Estimated by a model fitted to DFT

* Pm-3m YZn(111) on P63/mcm Ta5N6(0001): surrogate r2SCAN+rVV10 work of separation 3.45 J/m²
* Pa-3 MgTe₂ (100)/P4₂/nmc ZrO₂ (001): surrogate r2SCAN+rVV10 work of separation 0.68 J/m²
* Pm-3n V₃Sn (100)/R-3c IrF₃ (10-11): surrogate r2SCAN+rVV10 (remark: this method failed a lab check: work of separation) work of separation 4.24 J/m²
* Pm-3n Nb₃Sn (110)/Pm-3m Ba₃SnO (110): surrogate r2SCAN+rVV10 work of separation 1.59 J/m²
* P6₃/mmc AlTi₄N₃ (0001)/I4/mcm Ta₂Si (112): surrogate r2SCAN+rVV10 work of separation 4.75 J/m²
* Cmcm YSi (111)/Pbcn Mo₂C (101): surrogate r2SCAN+rVV10 work of separation 3.28 J/m²
* Pm-3m ScPt3(111) on P63/mmc Ti(10-11): surrogate r2SCAN+rVV10 work of separation 4.83 J/m²
* Pm-3m ThTe (110)/Pm-3n Nb₃Te (110): surrogate r2SCAN+rVV10 work of separation 2.67 J/m²
* P4/mmm MnGa (001)/I-42d CuAlTe₂ (001): surrogate r2SCAN+rVV10 (remark: this method failed a lab check: work of separation) work of separation 1.88 J/m²
* Fm-3m Co₂MnSn (100)/P-3m1 Ba₅Nb₄O₁₅ (0001): surrogate r2SCAN+rVV10 (remark: this method failed a lab check: work of separation) work of separation 1.24 J/m²
* Pnnm PtGe₂ (101)/Pm-3m LuMg (110): surrogate r2SCAN+rVV10 work of separation 3.12 J/m²
* Cmcm YSi (001)/Pnma Sr₂Sn (101): surrogate r2SCAN+rVV10 (remark: this method failed a lab check: work of separation) work of separation 1.38 J/m²
* Pnma GeSe (001)/Fm-3m Rb₂S (110): surrogate r2SCAN+rVV10 work of separation 0.59 J/m²
* P63/mmc MnAs(10-10) on Pm-3m ZrRh3(100): surrogate r2SCAN+rVV10 work of separation 3.24 J/m²
* P-62m Pd₂Ge (11-21)/R-3m TlSbTe₂ (11-20): surrogate r2SCAN+rVV10 (remark: this method failed a lab check: work of separation) work of separation 1.01 J/m²
* I4/m Ti₅Se₄ (110)/C2/c SrAl₄O₇ (100): surrogate r2SCAN+rVV10 (remark: this method failed a lab check: work of separation) work of separation 0.65 J/m²
* P4/mbm YB₄ (100)/I222 Ag₂BaSnSe₄ (010): surrogate r2SCAN+rVV10 (remark: this method failed a lab check: work of separation) work of separation 1.96 J/m²
* Pm-3m YAg(110) on Pm-3m TmMg(110): surrogate r2SCAN+rVV10 work of separation 2.29 J/m²
* Ni(111) on GeO2(0001) (quartz structure): surrogate r2SCAN+rVV10 (remark: this method failed a lab check: a work of adhesion's change between two substrates) work of separation 0.48 J/m²
* Cmcm FeAl₆ (001)/F-43m ScPtSb (110): surrogate r2SCAN+rVV10 (remark: this method failed a lab check: work of separation) work of separation 2.01 J/m²
* P6/mmm YGa2(0001) on P63/mmc NbSe2(0001): surrogate r2SCAN+rVV10 work of separation 2.63 J/m²
* C2/m As2Te3(100) on Fm-3m MgS(100): surrogate r2SCAN+rVV10 work of separation 0.24 J/m²
* P6/mmm YbSi₂ (10-11)/Fm-3m Pt (111): surrogate r2SCAN+rVV10 work of separation 3.91 J/m²
* I4/mmm Mn2Au(001) on P-6m2 MoP(10-11): surrogate r2SCAN+rVV10 work of separation 3.52 J/m²